Compound; Functional; Closest atomic contact across the interface [Å]
Cmcm YBO3(100) on I-4 Cu2ZnGeTe4(001); ML-r2SCAN+rVV10; 1.90
Pm-3m LaZn(111) on R-3m Ba3P2O8(0001), fit 2; ML-r2SCAN+rVV10; 2.46
film of Tc(10-10) on orthorhombic BiVO4(010); ML-r2SCAN+rVV10; 2.04
film of Ca(111) on SrZn2As2(10-11); ML-r2SCAN+rVV10; 2.90
film of TmOI(001) on AlP(110); ML-r2SCAN+rVV10; 3.77
film of PrH2(111) on Pd(111); ML-r2SCAN+rVV10; 1.79
film of CaSe(100) on Ba2ZrO4(001); ML-r2SCAN+rVV10; 2.36
film of PdTe2(0001) on bcc W(111); ML-r2SCAN+rVV10; 2.66
film of tetragonal ZrO2(001) on AuI(001); ML-r2SCAN+rVV10; 3.17
film of cubic ZnS(110) on HfS3(001); ML-r2SCAN+rVV10; 3.39
film of SiS2(010) on Bi2Te2Se(0001); ML-r2SCAN+rVV10; 3.69
Im-3m V(100) on P-3m1 BaMg2As2(0001); ML-r2SCAN+rVV10; 2.61